Rough figures, taken from calculations and perturbed at random

| crystal | symmetry | system | functional | result |
|---|---|---|---|---|
| monoclinic HfO2 | - | W-on-Hf substitution and a vacancy on the O sublattice on neighbouring sites | approximate HSE06 | distance of the +3/+2 level below the conduction band 3.2 eV |
| sinoite (Si2N2O) | - | complex of substitutional fluorine on the oxygen sublattice and phosphorus at a silicon site | approximate HSE06 | transition level below conduction band (0/-2) 1.09 eV |
| wurtzite GaN | - | F on N's site | approximate HSE06 | charge transition level (+2/0) below the conduction band minimum 1.19 eV |
| HfZrO4 | Pc | Ta substituting for Hf and La occupying one Zr site side by side, an ordered alloy | approximate HSE06 | 0/-1 thermodynamic level below the CBM 0.71 eV |